Note: every value here is a machine-learned estimate of the named method's result; none was calculated or measured. Some random noise has been added.

Density functional theory with ML-r²SCAN puts the interface segregation energy for one vanadium atom in an interstitial position at the interface of Si(110) with an overlayer of LaGe (remark: an idealized interface) at -2.5 eV.
Our ML-r²SCAN estimate of the segregation energy (minimum dopant energy over interface sites minus its energy within the semiconductor) for the Sn_Si substitutional defect placed at the Cd (hcp)-on-Si(001) interface (remark: an idealized interface) is -0.7 eV.
The ML-r²SCAN prediction for the interfacial segregation energy of a single Mo interstitial at the interface that SiGe(110) forms with Nb (remark: an idealized interface) is -2.54 eV.
Question: For an extra H atom between lattice sites at the buried interface of a-Ga2O3-covered Si(001) (remark: an idealized interface; a learned potential made the glass), what is the best-site segregation energy in ML-r²SCAN? Answer: -1.3 eV.
The ML-r²SCAN segregation energy (negative when the best interface site is more stable than a site inside the semiconductor) for B on the Si sublattice at the RhSn2 (relaxed from COD 1523795)/Si(001) interface (remark: an idealized interface) is -1.3 eV.
This section concerns substitutional C on the Ge site at the plane of contact between Pd2Si and Ge(111) (remark: an idealized interface), whose energy of segregation (dopant at the optimal interface site minus dopant in the semiconductor) in ML-r²SCAN is -0.8 eV.
